These calculated values have been blurred a little, so none is exact

According to approximate HSE06 hybrid DFT, C_Si-B_Si in beta-Si3N4 has a binding energy (positive if they attract) (B_Si(0) + C_Si(+1) → B_Si–C_Si(+1)) of 0.96 eV.
At the approximate HSE06 hybrid DFT level, H_i-Sb_Sn in rutile SnO2 shows a binding energy (positive if they attract) (between neutral defects) of -0.38 eV.
At the approximate HSE06 hybrid DFT level, Mg_Hf-Ca_Hf in m-HfO2 (remark: Ca_Hf–Mg_Hf(-4) may not be converged) shows a binding energy (positive if they attract) (Ca_Hf(-2) + Mg_Hf(-2) → Ca_Hf–Mg_Hf(-4)) of -0.4 eV.
According to approximate HSE06 hybrid DFT, F on O's site next to Mg on Ti's site in tetragonal SrTiO3 in I4/mcm (remark: sensitive to the host's soft mode; the perfect host can distort, which the reference lacks) has a binding energy (positive if they attract) (Fermi level at mid-gap) of 0.11 eV.